compound; space group; system; functional; remark; result
K2UGePd4S9; P-1; at 300 K; ML-r2SCAN; -; isotopically pure lattice thermal conductivity 0.85 W/(m K)
YScO3/K0.5Ag0.5Ta0.25Nb0.75O3 heterojunction (substrate: KNbO3(001)); -; -; an ML model of a dielectric-dependent hybrid+SOC; this method failed a lab check; hole barrier from the first layer into the second -0.39 eV
In0.25Ga0.75As0.1875Sb0.8125/Al0.875Ga0.125As heterojunction (substrate: GaSb(001)); -; -; ML-HSE06+SOC; this method failed a lab check; hole barrier from the first layer into the second 0.69 eV
amorphous Mo42Zr40Hf18 oxide; -; -; ML-r2SCAN+rVV10; a learned potential made the glass; formation energy -3.03 eV/atom
PbZnBaF6; P-31c; -; ML-r2SCAN+U; -; mean electron mass 0.83 m_e
calcium yttrium hafnium selenide (CaY2HfSe6); C2/c; substitutional Mo impurity at the Ca site; ML-r2SCAN+rVV10 with HSE06 band edges; further charges may be stable; transition level above valence band (+1/0) 0.87 eV
diamond(111)–Ta2Si interface; -; -; ML-r2SCAN; -; interface energy 3.59 J/m²
amorphous Ta0.7La0.3O1.89N0.21 on GaN; -; -; ML-r2SCAN with hybrid band edges; "a learned potential made the glass; this method failed a lab check"; electron barrier 1.31 eV